Calculated results with some random noise added

Task: estimate the approximate DFT-HSE06 result for oxygen-site nitrogen neighboring aluminum-site silicon (N_O–Si_Al) in sapphire (Al2O3).
Answer: Eb for N_O^{+2} + Si_Al^{+1} -> (N_O-Si_Al)^{+3} (energy released on pairing) -0.52 eV

Task: estimate the approximate DFT-HSE06 result for nitrogen-site carbon neighboring aluminum-site yttrium (C_N–Y_Al) in AlN.
Answer: Eb for neutral defects (energy released on pairing) 0.34 eV

Task: estimate the approximate DFT-HSE06 result for hafnium-site scandium neighboring hafnium-site tungsten (Sc_Hf–W_Hf) in monoclinic ordered Hf0.5Zr0.5O2 [Pc] (an ordered alloy).
Answer: Eb for Sc_Hf^{-1} + W_Hf^{0} -> (Sc_Hf-W_Hf)^{-1} (energy released on pairing) 0.14 eV

Q: What does approximate DFT-HSE06 give for titanium-site niobium neighboring titanium-site yttrium (Nb_Ti–Y_Ti) in anatase TiO2 [I41/amd]?
A: The Eb for Fermi level at the conduction band minimum (energy released on pairing) is 0.23 eV.